Learned estimates of DFT results for known or invented materials (not simulated directly):

At the ML-r²SCAN level, Ba10PaTaCr3O21 in Cmcm shows an effective mass of holes of 13.0 m_e.
According to ML-r²SCAN, Ba4CuTi5O15 in #123 has an effective mass of holes of 2.41 m_e.
At the ML-r2SCAN+rVV10 level, Ba2HfTe2S2 in #11 shows an effective mass of holes of 0.58 m_e.
According to ML-r2SCAN+rVV10, Na4BrCl3 in #65 has an effective mass of holes of 2.65 m_e.
At the ML-r2SCAN+rVV10 level, silver antimony sulfide in #43 shows an effective mass of holes of 0.53 m_e.
According to ML-r2SCAN+rVV10, FeC4PH12I4 in #216 has an effective mass of holes of 2.32 m_e.
At the ML-r2SCAN+U level, Mn2ScWO6 in #146 shows an effective mass of holes of 6.5 m_e.
At the ML-r²SCAN level, InOF in Fddd shows an effective mass of holes of 2.73 m_e.
At the ML-r²SCAN level, Ba3TaN3F2 in #185 shows an effective mass of holes of 2.88 m_e.
According to ML-r2SCAN+rVV10, K2Sr2BiSb in #99 has an effective mass of holes of 2.32 m_e.
At the ML-r2SCAN+rVV10 level, C26H30Cl2F2N4O2Pd in #2 shows an effective mass of holes of 20.1 m_e.
According to ML-r²SCAN, Rb10Ca4Sn4O17 in #215 has an effective mass of holes of 11.0 m_e.
According to ML-r2SCAN+rVV10, KLuS2 in R-3m has an effective mass of holes of 0.81 m_e.
According to ML-r²SCAN, Cs3NaZn2H8 in P-3m1 has an effective mass of holes of 1.60 m_e.
At the ML-r2SCAN+U level, NiPtTeO6 in #102 shows an effective mass of holes of 6.1 m_e.
According to ML-r2SCAN+rVV10, Ba2Cd5Si4Hg3Te6 in #122 has an effective mass of holes of 0.67 m_e.
According to ML-r²SCAN, NaAgBaF4 in I-42m has an effective mass of holes of 3.9 m_e.
According to ML-r²SCAN, Bi2ZnRuO6 in #14 has an effective mass of holes of 3.5 m_e.
According to ML-r2SCAN+rVV10, Cu2Al2Te3Se in #5 has an effective mass of holes of 0.54 m_e.
According to ML-r2SCAN+rVV10, Na2CeH4BrCl in #147 has an effective mass of holes of 3.6 m_e.
According to ML-r²SCAN, NbTl2SbAs2P2O16 in #2 has an effective mass of holes of 7.0 m_e.
According to ML-r2SCAN+rVV10, Ac3CuSe6 in #11 has an effective mass of holes of 1.17 m_e.
At the ML-r2SCAN+rVV10 level, Na5Si7As7 in P1 shows an effective mass of holes of 1.03 m_e.
At the ML-r2SCAN+rVV10 level, RbNa2VTe4 in #40 shows an effective mass of holes of 1.04 m_e.